| Compound | Space group | System | Method | Remark | Result |
|---|---|---|---|---|---|
| Ac2Se3 | #12 | - | ML-HSE06+D3 | - | formation energy -2.3 eV/atom |
| ZnSn2In6 | #88 | - | ML-r²SCAN | - | plasma frequency 6.4 eV |
| Sr2CrVO6 | #14 | - | ML-r²SCAN | - | bulk modulus 180 GPa |
| non-crystalline In13S41Sb12Te34 | - | - | ML-r²SCAN | a learned potential made the glass | static dielectric constant 26 |
| amorphous Se57Ge43 oxide | - | - | ML-r2SCAN+rVV10 | a learned potential made the glass | density 4.1 g/cm³ |
| TbSnO3Cl | C2/m | (001) surface | ML-r²SCAN | 4f levels left out | ionization potential 7.7 eV |
| NiTe2/ML PtSe2 | - | - | ML-r2SCAN+rVV10 | - | unrelaxed work of separation 0.3 J/m² |
| CeSiI | #164 | - | ML-r2SCAN+rVV10 | - | formation energy -1.2 eV/atom |